Surrogate-model predictions.

## monoclinic Y2SiO5(10-1) covered by β-Ta2N(10-10)
ML-r²SCAN+rVV10 results
remark: this method failed a lab check
ideal work of separation (W_sep): 2.00 J/m2

## Ba2MgSb2(010) [Ibam] covered by C15 MgCu2(100)
ML-r²SCAN+rVV10 results
remark: this method failed a lab check
ideal work of separation (W_sep): 1.09 J/m2

## rhombohedral MgPSe3(0001) covered by cubic ScPtSb(110)
ML-r²SCAN+rVV10 results
remark: this method failed a lab check
ideal work of separation (W_sep): 0.57 J/m2

## tetragonal SnO(001) covered by cubic Pd13Te3(100)
ML-r²SCAN+rVV10 results
remark: this method failed a lab check
ideal work of separation (W_sep): 1.78 J/m2

## P63/mmc Lu(0001) on R-3m Ba3V2O8(0001)
ML-r²SCAN+rVV10 results
remark: this method failed a lab check
ideal work of separation (W_sep): 1.21 J/m2

## Fm-3m Al(110) on P21/m PbTi3O7(101)
ML-r²SCAN+rVV10 results
remark: this method failed a lab check
ideal work of separation (W_sep): 1.20 J/m2

## I41/amd Sn(101) on P-421m BaSe3(100)
ML-r²SCAN+rVV10 results
remark: this method failed a lab check
ideal work of separation (W_sep): 0.74 J/m2

## Fm-3m KCl(100) on Cmc21 Cs2S3(110)
ML-r²SCAN+rVV10 results
remark: this method failed a lab check
ideal work of separation (W_sep): 0.18 J/m2

## SiO2(001) [I-42d] covered by orthorhombic Sr2Nb2O7(010)
ML-r²SCAN+rVV10 results
remark: this method failed a lab check
ideal work of separation (W_sep): 1.69 J/m2

## cubic Ge(111) covered by tetragonal AuI(001)
ML-r²SCAN+rVV10 results
remark: this method failed a lab check
ideal work of separation (W_sep): 0.38 J/m2

## R-3m KPrO2(10-14) on Cmcm BaZnOS(010)
ML-r²SCAN+rVV10 results
remark: this method failed a lab check
ideal work of separation (W_sep): 0.42 J/m2

## SnSe(100) [Pnma] covered by monoclinic MgWO4(010)
ML-r²SCAN+rVV10 results
remark: this method failed a lab check
ideal work of separation (W_sep): 0.37 J/m2

## hexagonal WSe2(0001) covered by tetragonal ZnCN2(110), lattice match 2
ML-r²SCAN+rVV10 results
remark: this method failed a lab check
ideal work of separation (W_sep): 0.26 J/m2

## I41/amd TiO2(101) on C2/c CaGa4O7(110)
ML-r²SCAN+rVV10 results
remark: this method failed a lab check
ideal work of separation (W_sep): 1.50 J/m2

## tetragonal Ti5Te4(110) covered by sulvanite-type Cu3TaTe4(100)
ML-r²SCAN+rVV10 results
remark: this method failed a lab check
ideal work of separation (W_sep): 0.70 J/m2

## P-3m1 Cs2PtC2(10-10) on P42/mnm SnO2(100)
ML-r²SCAN+rVV10 results
remark: this method failed a lab check
ideal work of separation (W_sep): 0.56 J/m2